These notes report only estimates from a machine-learned model of what the named methods would give, not calculations or measurements. Some random noise has been added.

As for a complex of Se at a site normally held by Si and an extra Nb atom between lattice sites at nearest-neighbour separation in SiGe (F-43m), the neutral complex binding energy with ML-HSE06 comes out at 0.5 eV.
For a complex of the N interstitial and a single S atom replacing N at nearest-neighbour separation in BN (P63/mmc) (remark: all defects neutral), the pair binding energy expected from ML-HSE06 is about 3.35 eV.
We report the ML-r2SCAN impurity-modified work of separation for a layer of Sn(100) on a substrate of Mo5Si3(101) (W5Si3 structure) with Cl at an areal density of 11.5 nm^-2 sandwiched between them (remark: not checked against measurements) as about 0.5 J/m².
For reference, the ML-r2SCAN segregation energy (energy change on moving the dopant from inside the semiconductor to its most stable interface site) for substitutional Sb on the Si site at the interface of Si(110) with an overlayer of Au (remark: an idealized interface) is -0.88 eV.
Method: ML-HSE06; property: sequential binding energy (energy with which the preformed neutral cluster holds one further neutral interstitial); structure: Ge (Fd-3m) containing an extra Fe atom between lattice sites attached to a vacancy decorated with two B on adjacent substitutional sites; value: 4.1 eV.
The ML-HSE06 prediction for the pairing energy (isolated neutral defects minus neutral pair, positive if bound) of the first-neighbour pair formed by a single Zn adatom and one W atom adsorbed on the sheet in monolayer WS2 is 1.5 eV.
Method: ML-r2SCAN; property: segregation energy (dopant energy at the best interface site minus that inside the semiconductor); structure: substitutional Ga on the Si site placed at the Nb3In-on-Si(111) interface (remark: an idealized interface); value: about -0.8 eV.
We consider PdGe on Si(001) with one Nb atom in an interstitial position at the interface (remark: an idealized interface), for which the ML-r2SCAN bulk-to-interface transfer energy (dopant energy at the best interface site minus that in the semiconductor) is about -1.75 eV.
Modelling an interface holding N at 1.25 monolayer coverage between Pt(001) and SiO2(101) (α-cristobalite structure) (remark: not checked against measurements) with ML-r2SCAN, one finds that the work of separation (relaxed, with the impurity staying on whichever surface gives the lower energy) is 0.1 J/m2.
Evaluating the binding energy (energy released when two neutral defects form a neutral pair) for a single H interstitial paired with the Ta_W substitutional defect at nearest-neighbour distance in bulk 2H-WSe2 with ML-HSE06 gives about 2.01 eV.
With the ML-HSE06 functional, the defect binding energy (pair and separate parts all uncharged, positive means bound) for substitutional Y on the Ge site adjacent to one Ru atom in an interstitial position in SiGe, ordered as zinc blende (the real alloy is random) works out to about 2.47 eV.
For the relaxed separation work (lower of the values for leaving the impurity on the film or on the substrate) for PbO(001) (litharge structure) covered first with 10.5 atoms of S per square nanometre and then with Ru(0001) (remark: this method failed a lab check: a work of adhesion's change between two substrates), the ML-r2SCAN+rVV10 value is 0.3 J/m2.
Result for interstitial Pd attached to a monovacancy with four C substituted in its first shell in germanium (remark: all defects neutral), ML-HSE06 level, interstitial-to-cluster binding energy: 1.83 eV.
The ML-HSE06 prediction for the complex binding energy (sum of the two neutral formation energies minus that of the neutral pair) of one W atom in an interstitial position paired with an interstitial Li atom at nearest-neighbour distance in germanium is 0.6 eV.
Note on the TiN(001)/Ti-ended aluminium diboride-type TiB2(0001) boundary decorated with a sheet density of 2.1e14 H atoms per cm² (remark: this method has passed no lab check, and failed one on pairs that react): film-substrate work of separation (including relaxation, with the impurity remaining on the surface where it is more stable) with ML-r2SCAN+rVV10 is 2.9 J/m2.
